Surrogate-model predictions

Within ML-predicted r2SCAN+rVV10, Pnma Ni2Si(001) on R-3m CdCl2(0001) (remark: this method failed a lab check: work of separation) is found to have a work of separation of 0.42 J/m². Within ML-predicted r2SCAN+rVV10, an AlB2-type YSi2(10-10)/monoclinic HfTe3(001) stack is found to have a work of separation of 0.52 J/m². I4/mmm Ba2PbO4(001) on P42/mnm ZnSb2O6(100) was studied in ML-predicted r2SCAN+rVV10, where its work of separation equals 0.65 J/m². C2/m HgCdO2(100) on Fddd Sc2Te3(001) was studied in ML-predicted r2SCAN+rVV10, where its work of separation equals 1.08 J/m². an orthorhombic Pd3Te2(010)/orthorhombic LaCrO3(110) stack was studied in ML-predicted r2SCAN+rVV10 (remark: this method failed a lab check: work of separation), where its work of separation equals 0.89 J/m². Within ML-predicted r2SCAN+rVV10, Rh(111) on MgO(001) (rock salt structure) (remark: this method failed a lab check: a work of adhesion's change between two substrates) is found to have a work of separation of 1.07 J/m². Within ML-predicted r2SCAN+rVV10, a Heusler Co2MnSn(111)/cubic TiC(100) stack is found to have a work of separation of 3.53 J/m². a hexagonal GaN(0001)B/6H SiC(0001)B stack was studied in ML-predicted r2SCAN+rVV10, where its work of separation equals 4.42 J/m². Within ML-predicted r2SCAN+rVV10, a bcc W(110)/rhombohedral SbI3(10-11) stack (remark: this method failed a lab check: work of separation) is found to have a work of separation of 1.89 J/m². Within ML-predicted r2SCAN+rVV10, a cubic MgAg(111)/L12 CuAu3(100) stack is found to have a work of separation of 2.86 J/m². a hexagonal NbN(10-12)/rhombohedral CuRhO2(10-11) stack was studied in ML-predicted r2SCAN+rVV10 (remark: this method failed a lab check: work of separation), where its work of separation equals 4.69 J/m². a monoclinic Cu2GeSe3(010)/cubic K2Se(110) stack was studied in ML-predicted r2SCAN+rVV10, where its work of separation equals 0.69 J/m². Within ML-predicted r2SCAN+rVV10, a L12 ScRh3(100)/orthorhombic Sr2Nb2O7(010) stack (remark: this method failed a lab check: work of separation) is found to have a work of separation of 1.51 J/m². a tetragonal AlInAs2(100) [zincblende (110)]/sulvanite-type Cu3TaTe4(100) stack was studied in ML-predicted r2SCAN+rVV10, where its work of separation equals 0.47 J/m². a tetragonal Mn2Au(001)/B2 YAg(100) stack was studied in ML-predicted r2SCAN+rVV10, where its work of separation equals 2.87 J/m². Within ML-predicted r2SCAN+rVV10, a hexagonal Co(10-11)/tetragonal CoGa3(001) stack is found to have a work of separation of 3.33 J/m². a hexagonal Nb3Se4(10-10)/rhombohedral KTbS2(0001) stack was studied in ML-predicted r2SCAN+rVV10 (remark: this method failed a lab check: work of separation), where its work of separation equals 0.37 J/m². Within ML-predicted r2SCAN+rVV10, a tetragonal VNi3(101)/antifluorite Li2O(111) stack (remark: this method failed a lab check: work of separation) is found to have a work of separation of 1.55 J/m². Pm-3m ZrRh3(100) on Pm-3m AuZn(111) was studied in ML-predicted r2SCAN+rVV10, where its work of separation equals 3.82 J/m². P-6m2 MoP(10-10) on R-3m Bi(0001) was studied in ML-predicted r2SCAN+rVV10, where its work of separation equals 0.79 J/m². Within ML-predicted r2SCAN+rVV10, a cubic BaF2(111)/cubic CdF2(111) stack is found to have a work of separation of 0.6 J/m². Within ML-predicted r2SCAN+rVV10, Fm-3m TaN(100) on Pa-3 MgSe2(100) (remark: this method failed a lab check: work of separation) is found to have a work of separation of 1.41 J/m². Within ML-predicted r2SCAN+rVV10, a bcc Cs(110)/orthorhombic BaH2(001) stack (remark: this method failed a lab check: work of separation) is found to have a work of separation of 0.26 J/m². Within ML-predicted r2SCAN+rVV10, a body-centered tetragonal In(101)/trigonal CdAs2O6(10-10) stack (remark: this method failed a lab check: work of separation) is found to have a work of separation of 1.75 J/m².